Machine-learning estimates for real and hypothetical materials (not calculations):

Within ML-r2SCAN meta-GGA, Si3W on amorphous HfO2 (remark: a learned potential made the glass; this method failed a lab check) is found to have an effective work function of 3.9 eV. Within ML-HSE06 hybrid DFT, TiAg2Br4 in P21 is found to have an estimated band gap of 2.0 eV. the interface of MgS with Si₀.₄₀₆₂₅Ge₀.₅₉₃₇₅, pseudomorphic on In₀.₀₆₂₅Al₀.₉₃₇₅As₀.₈₇₅Sb₀.₁₂₅(001) was studied in ML-HSE06 with spin–orbit coupling (remark: this method failed a lab check), where its hole barrier from the first layer into the second equals -2.4 eV. the Al₃Sc(111)/scheelite-structured CaMoO₄(001) interface was studied in ML-r2SCAN+rVV10 (remark: this method failed a lab check), where its work of separation equals 1.0 J/m². the interface of Hg₀.₂₅Cd₀.₇₅S with GaAs₀.₁₈₇₅Sb₀.₈₁₂₅, pseudomorphic on InP₀.₆₂₅Sb₀.₃₇₅(001) was studied in ML-HSE06 with spin–orbit coupling (remark: this method failed a lab check), where its hole barrier from the first layer into the second equals -1.4 eV. Sr3MnAs2O9 in C2/c was studied in ML-HSE06 hybrid DFT, where its electronic permittivity equals 3.2. AgGa₃Lu₄ in Ibam, No. 72 was studied in ML-r2SCAN meta-GGA, where its formation energy equals -0.6 eV/atom. Within ML-r2SCAN with HSE06 band edges, S on Si's site in Mg2SiS4 in Pnma (remark: further charges may be stable) is found to have a transition level above valence band (0/-1) of 2.2 eV. Within ML-r2SCAN with HSE06 band edges, TiB₂ deposited on β-Ga₂O₃(100) (remark: this method failed a lab check) is found to have an electron barrier of 0.2 eV. As₂HfTi₂Zr in R3c, No. 161 was studied in ML-r2SCAN meta-GGA, where its shear modulus equals 75 GPa. The (100) face of AgGeLiS₄Si in I4̄, No. 82 was studied in ML-r2SCAN meta-GGA, where its ionization potential equals 5.8 eV. Ca2GaAs2P3S4 in Cm was studied in ML-HSE06 hybrid DFT, where its estimated band gap equals 1.6 eV.